## H3 Mg1 Ni2 (space group I4/mmm, #139)
ML-r2SCAN meta-GGA results
tensile modulus: 148 GPa

## Ca2 F2 S1 (space group P-3m1, #164)
ML-r2SCAN meta-GGA results
tensile modulus: 106 GPa

## Ca3 Pt8 Te1 (space group R3m, #160)
ML-r2SCAN meta-GGA results
tensile modulus: 152 GPa

## NaCa2AcS4 (space group P2/m)
ML-r2SCAN+rVV10 results
tensile modulus: 81 GPa